Source of all values: a machine-learned model estimating the named method's output, not calculations or measurements. Some random noise has been added.

Evaluating the segregation energy (best interface site versus semiconductor bulk, negative values favour pile-up) for the Mn_i defect at the junction of Ru2Si (Co2Si type) and Ge(110) (remark: an idealized interface) with ML-estimated r2SCAN gives -2.75 eV.
This section concerns the Ir(111)/Ta2C(0001) (anti-CdI2 structure) junction incorporating 3.4 N atoms per square nanometre (remark: this method has passed no lab check, and failed one on pairs that react), whose relaxed work of separation (impurity left on the energetically preferred surface) in ML-estimated r2SCAN+rVV10 is 4.8 J/m2.
For reference, the ML-estimated r2SCAN relaxed separation energy per unit area for the Re(0001)/baddeleyite-type ZrO2(-111) boundary decorated with O at a dose of 1.1e15 cm^-2 (remark: not checked against measurements) is 0.45 J/m2.
Property: neutral-pair binding energy (positive when the pair is more stable than its separate neutral parts); system: an adsorbed O atom adjacent to an extra Mo atom on the monolayer in monolayer MoTe2; ML-estimated HSE06 value: 1.4 eV.
As for Ca occupying one La site directly beside one Ge atom in place of a host Al atom in rhombohedral LaAlO3, the binding energy (cost of moving the two defects far apart, all species neutral) with ML-estimated HSE06 comes out at 4.5 eV.
Within ML-estimated HSE06, the neutral-pair binding energy for a defect pair in bulk 2H-WSe2 with Be occupying one W site next to a single F atom replacing Se comes to about 1.87 eV.
Based on ML-estimated HSE06, the defect-pair binding energy for Au on a host lattice site next to an extra Co atom between lattice sites in C (remark: all defects neutral) is estimated at 5.0 eV.
